Learned estimates of DFT results for possibly hypothetical materials (not simulated directly):

Task: estimate the ML model of a dielectric-dependent hybrid+SOC result for the Sr0.5Ca0.5HfO3/KNbO3 heterojunction, pseudomorphic on SrSnO3(001) (remark: this method failed a lab check).
Answer: hole barrier from the first layer into the second -0.57 eV

Q: What does ML-r²SCAN give for a neutral missing Sr atom in hexagonal SrO2As2 (P63/mmc, No. 194) (μ_Sr at the Sr-rich limit)?
A: The defect formation energy is 6.76 eV.

Task: estimate the ML-r2SCAN+rVV10 result for rhombohedral BiHg6Cs3 (11-20) (R3m, No. 160) (from the bulk band edges).
Answer: ionization potential 3.13 eV

Task: estimate the ML-r²SCAN result for orthorhombic SnCeTe4 (010) (Cmmm, No. 65).
Answer: surface energy 0.09 J/m²